# Estimates from a network trained on simulations for possibly hypothetical materials

Task: estimate the ML-r²SCAN shifted to the HSE06 gap result for KNa₆SbO₆ [No. 166].
Answer: 589 nm absorption coefficient due to k-conserving transitions 0.0 per μm

Q: What does ML-r²SCAN shifted to the HSE06 gap give for Cu₃(PO₄)₂ [No. 134]?
A: The 589 nm absorption coefficient due to k-conserving transitions is 0.0 per μm.

Task: estimate the ML-r²SCAN shifted to the HSE06 gap result for Ca₂MgSiC₂N₆ [No. 119].
Answer: 589 nm absorption coefficient due to k-conserving transitions 0.0 per μm

Task: estimate the ML-r²SCAN+U shifted to the HSE06 gap result for Ti₅Cr₅Sb₅S₁₂O₁₈ [No. 202].
Answer: 589 nm absorption coefficient due to k-conserving transitions 2.3 per μm

Task: estimate the ML-r²SCAN+rVV10 shifted to the HSE06 gap result for Ba₂SnS₄ [No. 33].
Answer: 589 nm absorption coefficient due to k-conserving transitions 0.0 per μm

Task: estimate the ML-r²SCAN+U shifted to the HSE06 gap result for CdSnMo₂O₆ [No. 4].
Answer: 589 nm absorption coefficient due to k-conserving transitions 1.1 per μm

Task: estimate the ML-r²SCAN shifted to the HSE06 gap result for K3PO2S2 [P21/c].
Answer: 589 nm absorption coefficient due to k-conserving transitions 0.0 per μm

Q: What does ML-r²SCAN+rVV10 shifted to the HSE06 gap give for B₅H₈N₆O [No. 2]?
A: The 589 nm absorption coefficient due to k-conserving transitions is 0.0 per μm.

Task: estimate the ML-r²SCAN+rVV10 shifted to the HSE06 gap result for Cs₅NaI₆ [No. 12].
Answer: 589 nm absorption coefficient due to k-conserving transitions 0.0 per μm

Q: What does ML-r²SCAN+rVV10 shifted to the HSE06 gap give for In8AsP7 [Pm]?
A: The 589 nm absorption coefficient due to k-conserving transitions is 4.6 per μm.

Q: What does ML-r²SCAN+rVV10 shifted to the HSE06 gap give for La₄As₂Se₃ [No. 12]?
A: The 589 nm absorption coefficient due to k-conserving transitions is 10.8 per μm.

Task: estimate the ML-r²SCAN shifted to the HSE06 gap result for Ba₂NiCrO₆ [No. 225].
Answer: 589 nm absorption coefficient due to k-conserving transitions 17.5 per μm